Estimates, from a fitted model

For each compound: ML-estimated fundamental band gap [electron volts]; ML-estimated melting point [K]; ML-estimated volume per atom [Å³]; ML-estimated bulk modulus [GPa]
BaH$_{7}$C$_{2}$As$_{0.4}$P$_{0.6}$O$_{8}$: 5.13 614 10.67 24.9
K$_{4}$LaCd$_{6}$B$_{3}$O$_{14}$: 3.36 1450 14.33 84
Tl$_{2}$Cr$_{2}$SeO$_{3}$: 1.01 1398 15.63 77
CdSnP$_{1.25}$As$_{0.75}$: 0.81 983 26.0 62
Yb$_{2}$MgO$_{4}$: 4.49 2474 12.53 144
CdSe$_{0.16}$Te$_{0.84}$: 1.41 1331 32.4 43.1
K$_{2}$Co(SO$_{4}$)$_{2}$: 4.03 1006 13.92 42.1
Eu$_{2}$LiO$_{6}$Ru (P2$_{1}$/c): 1.35 1709 11.67 124
Lu(SeO$_{3}$)F: 4.85 1300 15.05 63
Eu3FeS4Cl: 1.39 1566 23.4 53
Rb$_{4}$Cu$_{0.8}$Co$_{0.2}$P$_{4}$HO$_{0.5}$: 1.32 861 27.2 21.5
Sr$_{0.98}$Ca$_{0.02}$O: 5.72 2644 16.99 92
KHgP: 0.47 886 27.4 33.1
Cd$_{0.2}$Hg$_{0.8}$S: 1.17 1100 25.1 54
Zn$_{0.6}$Mn$_{0.4}$In$_{2}$Se$_{4}$: 1.69 1247 26.8 40.6
Na$_{2}$Ti$_{1.92}$Si$_{0.08}$O$_{5}$: 3.87 1349 12.74 85